Machine-learning estimates for known or invented materials

ML-HSE06 with spin–orbit coupling run on Ga0.3125In0.6875As/aluminum arsenide heterojunction, coherently strained to (001)-oriented GaAs (remark: this method failed a lab check) finished: E_v(In0.6875Ga0.3125As) - E_v(AlAs) = 0.80 eV
ML-HSE06 with spin–orbit coupling run on silicon/Si0.5Ge0.4375Sn0.0625 heterojunction, coherently strained to (001)-oriented Si0.78125Ge0.21875 (remark: this method failed a lab check) finished: E_v(Si) - E_v(Si0.5Ge0.4375Sn0.0625) = -0.57 eV
ML-HSE06 with spin–orbit coupling run on Ga0.5625In0.4375Sb/AlSb0.5625As0.4375 heterojunction, coherently strained to (110)-oriented InAs (remark: this method failed a lab check) finished: E_v(In0.4375Ga0.5625Sb) - E_v(AlAs0.4375Sb0.5625) = 0.81 eV
ML-HSE06 with spin–orbit coupling run on InP0.25As0.75/Al0.375Ga0.625As0.3125Sb0.6875 heterojunction, coherently strained to (110)-oriented GaSb (remark: this method failed a lab check) finished: E_v(InAs0.75P0.25) - E_v(Al0.375Ga0.625As0.3125Sb0.6875) = -0.43 eV
ML-HSE06 with spin–orbit coupling run on Zn0.125Cd0.1875Mg0.6875Te/cadmium telluride heterojunction, coherently strained to (001)-oriented CdS (remark: this method failed a lab check) finished: E_v(Zn0.125Cd0.1875Mg0.6875Te) - E_v(CdTe) = -0.54 eV
ML-HSE06 with spin–orbit coupling run on GaP0.1875As0.8125/Zn0.6875Hg0.3125S heterojunction, coherently strained to (001)-oriented GaAs (remark: this method failed a lab check) finished: E_v(GaAs0.8125P0.1875) - E_v(Hg0.3125Zn0.6875S) = 1.00 eV
ML-HSE06 with spin–orbit coupling run on AlP0.5As0.5/Al0.1875Ga0.8125As0.1875P0.8125 heterojunction, coherently strained to (110)-oriented Ge (remark: this method failed a lab check) finished: E_v(AlAs0.5P0.5) - E_v(Al0.1875Ga0.8125As0.1875P0.8125) = -0.38 eV
ML-HSE06 with spin–orbit coupling run on Ga0.375In0.625As/Cd0.125Mg0.875S0.3125Se0.6875 heterojunction, coherently strained to (001)-oriented GaAs (remark: this method failed a lab check) finished: E_v(In0.625Ga0.375As) - E_v(Cd0.125Mg0.875S0.3125Se0.6875) = 1.89 eV
ML-HSE06 with spin–orbit coupling run on GaSb0.875As0.125/In0.4375Al0.5625P0.625Sb0.375 heterojunction, coherently strained to (001)-oriented InP (remark: this method failed a lab check) finished: E_v(GaAs0.125Sb0.875) - E_v(In0.4375Al0.5625P0.625Sb0.375) = 0.77 eV
ML-HSE06 with spin–orbit coupling run on In0.4375Al0.5625As/Al0.5Ga0.5P0.625Sb0.375 on GaAs(001) (remark: this method failed a lab check) finished: E_v(In0.4375Al0.5625As) - E_v(Al0.5Ga0.5P0.625Sb0.375) = -0.27 eV
ML-HSE06 with spin–orbit coupling run on Ga0.1875Al0.8125N/Ga0.9375In0.0625N heterojunction, coherently strained to (10−10)-oriented ZnO (remark: this method failed a lab check) finished: E_v(Al0.8125Ga0.1875N) - E_v(In0.0625Ga0.9375N) = -0.45 eV
ML-HSE06 with spin–orbit coupling run on Hg0.5625Cd0.3125Mg0.125Te/Mg0.6875Cd0.3125Te heterojunction, coherently strained to (001)-oriented CdTe (remark: this method failed a lab check) finished: E_v(Hg0.5625Cd0.3125Mg0.125Te) - E_v(Cd0.3125Mg0.6875Te) = 0.64 eV
ML-HSE06 with spin–orbit coupling run on AlP0.1875As0.8125/In0.5Ga0.5P0.75Sb0.25 heterojunction, coherently strained to (001)-oriented GaAs0.8125P0.1875 (remark: this method failed a lab check) finished: E_v(AlAs0.8125P0.1875) - E_v(In0.5Ga0.5P0.75Sb0.25) = -0.93 eV
ML-HSE06 with spin–orbit coupling run on Si0.65625Ge0.34375/Si0.3125Ge0.6875 on Si(001) (remark: this method failed a lab check) finished: E_v(Si0.65625Ge0.34375) - E_v(Si0.3125Ge0.6875) = -0.36 eV
ML-HSE06 with spin–orbit coupling run on Ga0.0625Al0.9375N/Al0.75In0.25N heterojunction, coherently strained to (10−10)-oriented Al0.375Ga0.625N (remark: this method failed a lab check) finished: E_v(Al0.9375Ga0.0625N) - E_v(In0.25Al0.75N) = -0.51 eV
ML-HSE06 with spin–orbit coupling run on Ga0.25In0.75P/In0.875Ga0.125As0.8125Sb0.1875 heterojunction, coherently strained to (110)-oriented AlAs0.77Sb0.23 (remark: this method failed a lab check) finished: E_v(In0.75Ga0.25P) - E_v(In0.875Ga0.125As0.8125Sb0.1875) = -0.94 eV
ML-HSE06 with spin–orbit coupling run on MgTe0.0625S0.9375/magnesium selenide heterojunction, coherently strained to (001)-oriented InP (remark: this method failed a lab check) finished: E_v(MgS0.9375Te0.0625) - E_v(MgSe) = 0.12 eV
ML-HSE06 with spin–orbit coupling run on In0.1875Ga0.8125Sb/Zn0.375Mg0.625Se on GaAs0.5P0.5(001) (remark: this method failed a lab check) finished: E_v(In0.1875Ga0.8125Sb) - E_v(Zn0.375Mg0.625Se) = 2.54 eV
ML-HSE06 with spin–orbit coupling run on magnesium selenide/Mg0.4375Zn0.5625S heterojunction, coherently strained to (001)-oriented GaAs (remark: this method failed a lab check) finished: E_v(MgSe) - E_v(Zn0.5625Mg0.4375S) = 0.20 eV
ML-HSE06 with spin–orbit coupling run on AlP0.3125As0.6875/Al0.6875In0.3125P heterojunction, coherently strained to (001)-oriented GaAs (remark: this method failed a lab check) finished: E_v(AlAs0.6875P0.3125) - E_v(In0.3125Al0.6875P) = 0.15 eV
ML-HSE06 with spin–orbit coupling run on In0.5Ga0.5P/Si0.03125Ge0.96875 on Si0.93Ge0.07(110) (remark: this method failed a lab check) finished: E_v(In0.5Ga0.5P) - E_v(Si0.03125Ge0.96875) = -0.97 eV
ML-HSE06 with spin–orbit coupling run on Cd0.625Zn0.375Se/In0.875Ga0.125As0.4375P0.5625 heterojunction, coherently strained to (001)-oriented InP (remark: this method failed a lab check) finished: E_v(Zn0.375Cd0.625Se) - E_v(In0.875Ga0.125As0.4375P0.5625) = -0.57 eV
ML-HSE06 with spin–orbit coupling run on CdTe/Hg0.4375Mg0.5625Te on CdTe(001) (remark: this method failed a lab check) finished: E_v(CdTe) - E_v(Hg0.4375Mg0.5625Te) = 0.11 eV
ML-HSE06 with spin–orbit coupling run on magnesium selenide/ZnSe0.875S0.125 heterojunction, coherently strained to (110)-oriented InP (remark: this method failed a lab check) finished: E_v(MgSe) - E_v(ZnS0.125Se0.875) = -0.97 eV
ML-HSE06 with spin–orbit coupling run on Al0.75Ga0.25P/Al0.9375Ga0.0625As0.9375Sb0.0625 on GaAs0.875P0.125(001) (remark: this method failed a lab check) finished: E_v(Al0.75Ga0.25P) - E_v(Al0.9375Ga0.0625As0.9375Sb0.0625) = -0.47 eV
ML-HSE06 with spin–orbit coupling run on In0.6875Al0.3125As0.75P0.25/Hg0.125Mg0.875S0.3125Se0.6875 heterojunction, coherently strained to (001)-oriented InP (remark: this method failed a lab check) finished: E_v(In0.6875Al0.3125As0.75P0.25) - E_v(Hg0.125Mg0.875S0.3125Se0.6875) = 1.33 eV
ML-HSE06 with spin–orbit coupling run on GaSb0.4375As0.5625/Ga0.5Al0.5As heterojunction, coherently strained to (001)-oriented In0.1875Ga0.8125As (remark: this method failed a lab check) finished: E_v(GaAs0.5625Sb0.4375) - E_v(Al0.5Ga0.5As) = 0.76 eV
ML-HSE06 with spin–orbit coupling run on Si0.21875Ge0.78125/Hg0.125Zn0.875Se on Si0.375Ge0.625(001) (remark: this method failed a lab check) finished: E_v(Si0.21875Ge0.78125) - E_v(Hg0.125Zn0.875Se) = 1.05 eV
ML-HSE06 with spin–orbit coupling run on In0.8125Ga0.1875As0.6875P0.3125/Zn0.375Cd0.1875Mg0.4375S0.375Se0.625 heterojunction, coherently strained to (001)-oriented GaAs0.6875Sb0.3125 (remark: this method failed a lab check) finished: E_v(In0.8125Ga0.1875As0.6875P0.3125) - E_v(Zn0.375Cd0.1875Mg0.4375S0.375Se0.625) = 1.39 eV
ML-HSE06 with spin–orbit coupling run on AlSb0.25As0.75/gallium antimonide heterojunction, coherently strained to (001)-oriented AlAs0.125Sb0.875 (remark: this method failed a lab check) finished: E_v(AlAs0.75Sb0.25) - E_v(GaSb) = -0.66 eV
ML-HSE06 with spin–orbit coupling run on Al0.8125In0.1875P/Ga0.8125In0.1875P heterojunction, coherently strained to (001)-oriented AlP (remark: this method failed a lab check) finished: E_v(In0.1875Al0.8125P) - E_v(In0.1875Ga0.8125P) = -0.46 eV
ML-HSE06 with spin–orbit coupling run on Al0.625In0.375Sb/In0.375Al0.625As0.5Sb0.5 heterojunction, coherently strained to (110)-oriented InAs (remark: this method failed a lab check) finished: E_v(In0.375Al0.625Sb) - E_v(In0.375Al0.625As0.5Sb0.5) = 0.46 eV